Surrogate-model predictions

| Compound | Space group | System | Method | Remark | Result |
|---|---|---|---|---|---|
| rutile tin(IV) oxide | #136 | (Cr$_{\mathrm{i}}$–Co$_{\mathrm{i}}$) defect complex | surrogate hybrid DFT (HSE06) | - | binding energy of the complex for neutral pair from neutral constituents (> 0 is attractive) 0.63 eV |
| wurtzite gallium mononitride | #186 | (Mn$_{\mathrm{Ga}}$–Br$_{\mathrm{N}}$) defect complex | estimated hybrid DFT (HSE06) | - | binding energy of the complex for neutral pair from neutral constituents (> 0 is attractive) 2.56 eV |
| InP | F-43m | Cr migration by the interstitial mechanism, zinc-blende, charge +3 | surrogate DFT (r2SCAN) | - | migration barrier 1.48 eV |
| HfZrO4 | Pc | Be on Hf's site next to Ca on Hf's site, an ordered alloy | surrogate hybrid DFT (HSE06) | - | binding energy of the complex for Fermi level at the conduction band minimum (> 0 is attractive) -0.27 eV |
| germanium-I | - | (Li$_{\mathrm{i}}$–F$_{\mathrm{i}}$) defect complex | surrogate hybrid DFT (HSE06) | - | binding energy of the complex for Fermi level at the valence band maximum (> 0 is attractive) 0.31 eV |
| rutile germanium(IV) oxide | - | (N$_{\mathrm{O}}$–Ag$_{\mathrm{Ge}}$) defect complex | ML-predicted hybrid DFT (HSE06) | - | binding energy of the complex for Ag$_{\mathrm{Ge}}$[0] + N$_{\mathrm{O}}$[0] → (Ag$_{\mathrm{Ge}}$–N$_{\mathrm{O}}$)[0] (> 0 is attractive) 1.52 eV |
| bixbyite In2O3 | Ia-3 | Li on In's site next to Mo on In's site | ML-predicted hybrid DFT (HSE06) | shallow levels aren't counted | (+/2+) double donor level above the valence band 0.29 eV |
| diamond cubic Si | Fd-3m | Sb on Si's site next to interstitial Co | surrogate hybrid DFT (HSE06) | shallow levels aren't counted | (0/+) donor level below the conduction band 0.16 eV |